Cr2AuTe4 (space group P3m1, #156) was studied in ML-r²SCAN+rVV10, where its predicted band-gap energy equals 0.00 eV.

Within an ML model of a calculation of effective masses (r²SCAN on HSE06's structure, without spin-orbit coupling), Na2GaSiO3N (space group Ama2) is found to have a mean hole effective mass m_h* of 4.5 m_0.

Hf5Ga3 deposited on InAlP2(001) was studied in ML-r²SCAN with HSE06 band edges (remark: this method failed a lab check), where its n-SBH equals 1.00 eV.

Within an ML model of a dielectric-dependent hybrid + SOC, β-In0.5Ga1.5O3/β-Ga2O3 on β-Al0.25In0.25Ga1.5O3(001) (remark: this method failed a lab check) is found to have a barrier height for electrons going from β-In0.5Ga1.5O3 to β-Ga2O3 of 0.26 eV.

Within ML-r2SCAN meta-GGA, the (010) surface of RaPb2O3 (space group Pnma) is found to have an IP of 4.30 eV.

Within ML-r2SCAN meta-GGA, Y2Fe3CuSi4 (space group P-4m2) is found to have an E_f of -0.53 eV/atom.

ZnKB3O6 (space group P31, #144) was studied in ML-HSE06 hybrid DFT, where its predicted band-gap energy equals 6.20 eV.

Within ML-r2SCAN meta-GGA, Pb3Zr4BaS12 (space group Pnma, #62) is found to have an E_f of -1.55 eV/atom.

Within ML-r2SCAN meta-GGA, W21Hg3Al3La2 (space group P4/mmm, #123) is found to have an E_f of 0.00 eV/atom.

Within ML-r2SCAN meta-GGA, IrPtMg2N2 (space group Pmmm, #47) is found to have a G of 82 GPa.

Within ML-r2SCAN meta-GGA, Cd2Ce2NaRbF17 (space group P-1, #2) is found to have an effective mass of holes of 12.6 m_0.

GeSbTe glass (atomic ratio Ge:Sb:Te = 56:12:32) was studied in ML-r²SCAN with HSE06's shift (remark: a learned potential made the glass; this method failed a lab check), where its predicted Tauc gap equals 0.31 eV.

a (110)-oriented Fe6TiScHfP5 surface (space group C2/c, #15) was studied in an ML model of the study of adsorption in HSE06+D4 (starting from r²SCAN's structures), where its HSE06-D4 adsorption energy of NH equals -1.44 eV.

Within ML-HSE06 + SOC, the Si0.875Ge0.125/Si interface (substrate: InP(110)) (remark: this method failed a lab check) is found to have a barrier height for holes going from Si0.875Ge0.125 to Si of 0.08 eV.

Sr–Si–O glass (32.7 at.% Sr, 11.5 at.% Si and 55.8 at.% O) was studied in ML-HSE06 hybrid DFT (remark: a learned potential made the glass), where its predicted electronic gap counting tail states equals 4.51 eV.

Fe4HfLi2Fr2Br12F6 (space group Fm-3m, #225) was studied in ML-r²SCAN+rVV10, where its effective mass of holes equals 10.1 m_0.

Within ML-r²SCAN+U, titanium(IV) pyrophosphate (TiP2O7) (space group R3, #146) is found to have a predicted band-gap energy of 3.40 eV.

Within ML-r²SCAN with HSE06's shift, Pb–Zr–Ge–O glass (33.9 at.% Pb, 9.4 at.% Zr, 1.3 at.% Ge and 55.4 at.% O) (remark: a learned potential made the glass; this method failed a lab check) is found to have a predicted Tauc gap of 2.81 eV.

Within ML-r2SCAN meta-GGA, Ac3Pd2Zn9 (space group Immm) is found to have a compression modulus of 71 GPa.

The (010) surface of KPb2Se3 (space group Immm) was studied in ML-r²SCAN+rVV10, where its work function Φ equals 4.72 eV.

Within ML-r²SCAN+rVV10, K2Ca7YbZn6Sn2Sb9 (space group C2/m) is found to have a predicted band-gap energy of 0.00 eV.

Within ML-r²SCAN+rVV10, single-layer SnSe2/PtTe is found to have a rigid work of separation of 0.31 J/m2.

A neutral O vacancy in CaDyP2O7·2H2O (space group P21/c) (O-rich) was studied in ML-r2SCAN meta-GGA, where its ΔE_f equals 3.69 eV.

a (116)-oriented Zn2BeMg2Se5 surface (space group I-4m2, #119) (from the bulk band edges) was studied in ML-HSE06 hybrid DFT, where its IP equals 6.43 eV.

Within ML-r2SCAN meta-GGA, Zr4BP (space group P4/mcc) is found to have a plasma frequency ω_p of 2.98 eV.

Within ML-r²SCAN+rVV10, amorphous La47Ca45Zn8 oxide (remark: a learned potential made the glass) is found to have a formation energy of -3.23 eV/atom.

Within ML-r2SCAN meta-GGA, GaFe56Si3TcW3 (space group Pm, #6) is found to have an E_f of 0.02 eV/atom.

Within ML-r²SCAN+rVV10, single-layer MoTe2/Tl(0001) is found to have a rigid work of separation of 0.48 J/m2.

Within ML-HSE06 hybrid DFT, Nb2SnThLa2O12 (space group C2/c, #15) is found to have a predicted band-gap energy of 5.08 eV.

YCu2 deposited on Si(111), with Y segregated at the interface was studied in ML-r²SCAN with HSE06 band edges (remark: this method failed a lab check), where its n-SBH equals 0.29 eV.

Within ML-r2SCAN meta-GGA, Sn3ZrSr4Na8S16 (space group I4/mmm, #139) is found to have an E_f of -1.49 eV/atom.

P on S's site in GaSbS (space group C2/m) (in the growth that favours it most) was studied in ML-r²SCAN+rVV10 with HSE06 band edges (remark: further charges may be stable), where its midgap formation energy equals 0.56 eV.